Estimated by a model fitted to DFT

ML-estimated r2SCAN+rVV10 gives PbFCl-type LaSF(101) covered by orthorhombic ScGe2(010) (remark: this method failed a lab check: work of separation) a work of separation of 1.36 J/m². ML-estimated r2SCAN+rVV10 predicts that hexagonal WSe2(0001) covered by hexagonal FeSn(10-10) (remark: this method failed a lab check: work of separation) has a work of separation of 0.4 J/m². ML-estimated r2SCAN+rVV10 gives Y(0001) on a TiSi2(001) (C54 structure) substrate (remark: this method has passed no lab check, and failed one on pairs that react) a work of separation of 2.86 J/m². ML-estimated r2SCAN+rVV10 predicts that I4/mmm SnF4(001) on R3m InSe(0001) has a work of separation of 0.15 J/m². ML-estimated r2SCAN+rVV10 gives cubic ZnAl2O4(111) covered by trigonal NiTe2(0001) (remark: this method failed a lab check: work of separation) a work of separation of 0.95 J/m². ML-estimated r2SCAN+rVV10 gives Pm-3m TiRu(100) on R-3m Ba2NF(01-12) (remark: this method failed a lab check: work of separation) a work of separation of 0.81 J/m². ML-estimated r2SCAN+rVV10 predicts that Im-3m Na(100) on Cmcm TaB(001) has a work of separation of 1.36 J/m². ML-estimated r2SCAN+rVV10 predicts that Na(110) on a RuO2(100) (rutile type) substrate (remark: this method has passed no lab check, and failed one on pairs that react) has a work of separation of 2.02 J/m². ML-estimated r2SCAN+rVV10 predicts that orthorhombic CuSbS2(001) covered by fcc Rh(110) (remark: this method failed a lab check: work of separation) has a work of separation of 2.64 J/m². ML-estimated r2SCAN+rVV10 gives Fd-3m Ti2C(110) on F-43m ZnTe(110) (remark: this method failed a lab check: work of separation) a work of separation of 2.7 J/m². ML-estimated r2SCAN+rVV10 predicts that La(001) on B-ended TaB2(0001) (aluminium diboride structure) (remark: this method has passed no lab check, and failed one on pairs that react) has a work of separation of 3.65 J/m². ML-estimated r2SCAN+rVV10 predicts that orthorhombic KO(110) covered by cubic NbC(100) (remark: this method failed a lab check: work of separation) has a work of separation of 0.77 J/m². ML-estimated r2SCAN+rVV10 gives Cmcm Sr2Ta2O7(010) on R-3c AlF3(11-20) a work of separation of 0.73 J/m². ML-estimated r2SCAN+rVV10 gives I4/mcm Hf2Ge(112) on Pm-3m ThTe(111) a work of separation of 3.02 J/m². ML-estimated r2SCAN+rVV10 predicts that cubic PdCu3(111) covered by cubic TiIr3(100) has a work of separation of 4.24 J/m². ML-estimated r2SCAN+rVV10 predicts that chalcopyrite CaGeN2(001) covered by pyrochlore La2Sn2O7(100) has a work of separation of 2.53 J/m².